Surrogate-model predictions

{"compound": "P4mm BaTiO3(210) on Cmc21 Sr2Nb2O7(010)", "method": "surrogate r²SCAN+rVV10", "work of interfacial separation [J/m²]": 0.98}
{"compound": "Cd(0001) on HfGeO4(112) (scheelite structure)", "method": "surrogate r²SCAN+rVV10", "remark": "this method failed a lab check: a work of adhesion's change between two substrates", "work of separation (WoS) [J/m²]": 0.92}
{"compound": "P-421c Pd4S(100) on Fd-3m ZnAl2O4(111)", "method": "surrogate r²SCAN+rVV10", "remark": "this method failed a lab check: work of separation", "work of interfacial separation [J/m²]": 2.65}
{"compound": "tetragonal BaSrTi2O6(100) [perovskite (110)]/orthorhombic Na2PtO2(001) interface", "method": "surrogate r²SCAN+rVV10", "work of interfacial separation [J/m²]": 1}
{"compound": "trigonal TiSe2(0001)/rhombohedral SnSb2Te4(0001) interface", "method": "surrogate r²SCAN+rVV10", "remark": "this method failed a lab check: work of separation", "work of interfacial separation [J/m²]": 0.27}
{"compound": "cubic K2PtCl6(110)/cubic InSb(100) interface", "method": "surrogate r²SCAN+rVV10", "work of interfacial separation [J/m²]": 0.26}
{"compound": "tetragonal Ba2Nb5O9(001)/hexagonal perovskite Ba5Ta4O15(0001) interface", "method": "surrogate r²SCAN+rVV10", "remark": "this method failed a lab check: work of separation", "work of interfacial separation [J/m²]": 1.03}
{"compound": "tetragonal VNi3(112)/B2 PrHg(110) interface", "method": "surrogate r²SCAN+rVV10", "work of interfacial separation [J/m²]": 2.95}
{"compound": "Cmcm HfSi2(001) on Fd-3m LaMg2(110)", "method": "surrogate r²SCAN+rVV10", "work of interfacial separation [J/m²]": 2.33}
{"compound": "hexagonal Zr5Ge3(10-10)/orthorhombic PtO2(010) interface", "method": "surrogate r²SCAN+rVV10", "remark": "this method failed a lab check: work of separation", "work of interfacial separation [J/m²]": 5.9}
{"compound": "hexagonal Sm(0001)/orthorhombic ZnGeN2(100) interface", "method": "surrogate r²SCAN+rVV10", "remark": "this method failed a lab check: work of separation", "work of interfacial separation [J/m²]": 2.89}
{"compound": "orthorhombic ZrPtGe(100)/rhombohedral LaAlO3(10-14) interface", "method": "surrogate r²SCAN+rVV10", "remark": "this method failed a lab check: work of separation", "work of interfacial separation [J/m²]": 2.09}